# Predictions of a model fitted to DFT for materials that may not exist

melt-quenched amorphous Si₀.₆₃Al₀.₃₇O₁.₈₁ / ML-r²SCAN (remark: a learned potential made the glass) / estimated gap with tail states 4.72 eV
melt-quenched amorphous Ga₀.₀₉Sb₀.₃₈Te₀.₁₈Se₀.₃₅ / ML-r²SCAN+D3 (remark: a learned potential made the glass) / estimated gap without tail states 1.28 eV